Q: What does ML-r2SCAN meta-GGA give for Ni7Se2 (space group Fm-3) (remark: probably metallic, and in good metals electrons carry most of the heat)?
A: The minimum lattice thermal conductivity is 1.04 W/(m K).

Q: What does ML-r2SCAN meta-GGA give for CsNa2Ti2Fe4O15 (space group Pm) (remark: probably metallic, and in good metals electrons carry most of the heat)?
A: The minimum lattice thermal conductivity is 1.37 W/(m K).

Task: estimate the ML-r2SCAN+rVV10 result for SrY$_2$Te$_3$ (space group P$\bar{3}$m1) (remark: probably metallic, and in good metals electrons carry most of the heat).
Answer: minimum lattice thermal conductivity 0.463 W/(m K)

Task: estimate the ML-r2SCAN meta-GGA result for Ru4Rh3 (space group P63/m) (remark: probably metallic, and in good metals electrons carry most of the heat).
Answer: minimum lattice thermal conductivity 1.35 W/(m K)

Q: What does ML-r2SCAN meta-GGA give for Mg4Au2Sn (space group R-3m) (remark: probably metallic, and in good metals electrons carry most of the heat)?
A: The minimum lattice thermal conductivity is 0.495 W/(m K).

Q: What does ML-r2SCAN meta-GGA give for Mg$_3$PtSi$_4$P$_8$ (space group P$\bar{4}$)?
A: The minimum lattice thermal conductivity is 0.97 W/(m K).

Task: estimate the ML-r2SCAN+rVV10 result for MgV3O8 (space group R-3m).
Answer: minimum lattice thermal conductivity 1.47 W/(m K)

Q: What does ML-r2SCAN meta-GGA give for MgRePdZn (space group F-43m) (remark: probably metallic, and in good metals electrons carry most of the heat)?
A: The minimum lattice thermal conductivity is 0.822 W/(m K).

Task: estimate the ML-r2SCAN meta-GGA result for ZrNiSi (space group Pnma) (remark: probably metallic, and in good metals electrons carry most of the heat).
Answer: minimum lattice thermal conductivity 1.37 W/(m K)

Task: estimate the ML-r2SCAN meta-GGA result for Cu$_2$Ag$_2$Mg$_3$ (space group C2/m) (remark: probably metallic, and in good metals electrons carry most of the heat).
Answer: minimum lattice thermal conductivity 0.768 W/(m K)

Q: What does ML-r2SCAN meta-GGA give for LaPt$_3$Ga (space group I4mm) (remark: probably metallic, and in good metals electrons carry most of the heat)?
A: The minimum lattice thermal conductivity is 0.598 W/(m K).

Q: What does ML-r2SCAN meta-GGA give for ScZrFeGe$_2$ (space group C2/m) (remark: probably metallic, and in good metals electrons carry most of the heat)?
A: The minimum lattice thermal conductivity is 1.04 W/(m K).

Q: What does ML-r2SCAN meta-GGA give for ZnHf$_8$N$_4$ (space group P4/m) (remark: probably metallic, and in good metals electrons carry most of the heat)?
A: The minimum lattice thermal conductivity is 0.92 W/(m K).

Q: What does ML-r2SCAN meta-GGA give for La$_6$Mg$_{10}$Tc$_2$Sn (space group Cmmm) (remark: probably metallic, and in good metals electrons carry most of the heat)?
A: The minimum lattice thermal conductivity is 0.528 W/(m K).

Q: What does ML-r2SCAN+rVV10 give for BaHf4Se8 (space group R-3m) (remark: probably metallic, and in good metals electrons carry most of the heat)?
A: The minimum lattice thermal conductivity is 0.421 W/(m K).

Task: estimate the ML-r2SCAN meta-GGA result for MgZn$_4$InGe$_2$Pt$_8$ (space group P4/mmm) (remark: probably metallic, and in good metals electrons carry most of the heat).
Answer: minimum lattice thermal conductivity 0.729 W/(m K)

Task: estimate the ML-r2SCAN meta-GGA result for BaRh$_2$P$_4$ (space group Fddd) (remark: probably metallic, and in good metals electrons carry most of the heat).
Answer: minimum lattice thermal conductivity 0.91 W/(m K)

Q: What does ML-r2SCAN meta-GGA give for ScBaAgIn (space group F$\bar{4}$3m) (remark: probably metallic, and in good metals electrons carry most of the heat)?
A: The minimum lattice thermal conductivity is 0.369 W/(m K).

Q: What does ML-r2SCAN meta-GGA give for Ca$_2$Ta$_9$Sn$_{19}$Pd$_3$Ru$_{24}$Rh (space group I4/mmm) (remark: probably metallic, and in good metals electrons carry most of the heat)?
A: The minimum lattice thermal conductivity is 0.86 W/(m K).

Q: What does ML-r2SCAN meta-GGA give for triclinic strontium ruthenium fluoride (SrRuF6) (space group P-1, triclinic)?
A: The minimum lattice thermal conductivity is 0.88 W/(m K).

Task: estimate the ML-r2SCAN meta-GGA result for Zr2Ta5V5Pt4 (space group P-4m2) (remark: probably metallic, and in good metals electrons carry most of the heat).
Answer: minimum lattice thermal conductivity 0.92 W/(m K)

Task: estimate the ML-r2SCAN meta-GGA result for SrRh$_2$Pd$_4$ (space group I4/mmm) (remark: probably metallic, and in good metals electrons carry most of the heat).
Answer: minimum lattice thermal conductivity 0.752 W/(m K)

Task: estimate the ML-r2SCAN meta-GGA result for Ca$_4$CoPt$_3$ (space group Pmm2) (remark: probably metallic, and in good metals electrons carry most of the heat).
Answer: minimum lattice thermal conductivity 0.524 W/(m K)

Task: estimate the ML-r2SCAN meta-GGA result for NiAuGa$_2$ (space group P4/mmm) (remark: probably metallic, and in good metals electrons carry most of the heat).
Answer: minimum lattice thermal conductivity 0.614 W/(m K)

Task: estimate the ML-r2SCAN meta-GGA result for BaMg$_3$GeO$_4$ (space group Cm).
Answer: minimum lattice thermal conductivity 1.18 W/(m K)

Q: What does ML-r2SCAN meta-GGA give for Sr2Ir4CuSb3 (space group P-4m2) (remark: probably metallic, and in good metals electrons carry most of the heat)?
A: The minimum lattice thermal conductivity is 0.580 W/(m K).

Task: estimate the ML-r2SCAN+rVV10 result for YBi$_2$Cu$_2$O$_4$S$_2$ (space group I4/mmm) (remark: probably metallic, and in good metals electrons carry most of the heat).
Answer: minimum lattice thermal conductivity 0.84 W/(m K)

Q: What does ML-r2SCAN+rVV10 give for Sr$_2$CaP$_2$ (space group Ibam)?
A: The minimum lattice thermal conductivity is 0.586 W/(m K).

Task: estimate the ML-r2SCAN+rVV10 result for La$_4$AsSSe$_2$ (space group P2/m) (remark: probably metallic, and in good metals electrons carry most of the heat).
Answer: minimum lattice thermal conductivity 0.596 W/(m K)

Q: What does ML-r2SCAN meta-GGA give for WCr3Co4 (space group I4/mmm) (remark: probably metallic, and in good metals electrons carry most of the heat)?
A: The minimum lattice thermal conductivity is 1.30 W/(m K).

Q: What does ML-r2SCAN meta-GGA give for Co$_5$SrSe$_8$ (space group Pmma) (remark: probably metallic, and in good metals electrons carry most of the heat)?
A: The minimum lattice thermal conductivity is 0.689 W/(m K).

Q: What does ML-r2SCAN meta-GGA give for CaMg(BO$_3$)F (space group P$\bar{6}$)?
A: The minimum lattice thermal conductivity is 1.65 W/(m K).